Values estimated by a neural network for possibly hypothetical materials:

With ML-r2SCAN with HSE06's shift, we obtain for Hf₀.₆₁Nb₀.₂₅Si₀.₁₄Ox glass (remark: a learned potential made the glass; this method failed a lab check) an estimated optical band gap (Tauc) of 4.44 eV. Calculations on amorphous HfO₂ covered by crystalline Ti₃AlC₄, with 4.5 O/nm² at the interface with ML-r2SCAN (remark: a learned potential made the glass) yield a rigid work of separation of 3.92 J/m^2. With ML-r2SCAN, we obtain for a Ta/AlSb(001) stack an interface energy E_int of 0.88 J/m^2. With ML-r2SCAN+rVV10, we obtain for rhombohedral Rb₃K₄CsBr₈ [R-3m, no. 166] a valence-band hole effective mass of 3.9 m_0. With ML-HSE06, we obtain for amorphous Y53Ni40Si7 oxide (remark: a learned potential made the glass) an estimated band gap (tail states included) of 4.50 eV. With ML-r2SCAN, we obtain for the (101) surface of SrSi(PO4)2 [C2/m] an ionization energy of 7.60 eV. With ML-r2SCAN, we obtain for perovskite-type AgTiO₂F an ε_s of 93. With an ML model of the study of adsorption in HSE06 (starting from r2SCAN's structures), we obtain for the (110) surface of orthorhombic LiCrZrO₄ [Imma, no. 74] an adsorption energy E_ads of H at the HSE06 level of -0.01 eV. With ML-HSE06+SOC, we obtain for the In₀.₂₅Ga₀.₇₅As₀.₅₆₂₅P₀.₄₃₇₅/In₀.₂₅Al₀.₇₅As interface (substrate: In₀.₃₇₅Al₀.₆₂₅As(001)) (remark: this method failed a lab check) a valence band offset of the first layer with respect to the second layer of 0.33 eV. With ML-r2SCAN, we obtain for tetragonal MgGaVO₄ [P4₁22, no. 91] an ε_s of 10.3. Calculations on trigonal K₈Sb₂S [P3m1, no. 156] with ML-r2SCAN yield a G of 7.2 GPa. With ML-r2SCAN, we obtain for amorphous Al₂O₃ covered by Se₃Ru (remark: a learned potential made the glass; this method failed a lab check) an effective work function of 4.64 eV. Calculations on amorphous Ge43Te7Se50 with ML-r2SCAN+rVV10 (remark: a learned potential made the glass) yield an E-modulus of 24.7 GPa. With ML-r2SCAN+rVV10, we obtain for Rh(001) on C(111) (diamond structure) (remark: this method failed a lab check) a work of interfacial separation per unit area of 2.86 J/m^2. With ML-r2SCAN, we obtain for trigonal Y₃Mn₄AlGeAsN₂ [P3m1, no. 156] a free-carrier plasma frequency of 1.62 eV. Calculations on the (011) surface of MgZnNpIrSbO8 [P212121] with ML-r2SCAN yield an ionization energy of 5.13 eV.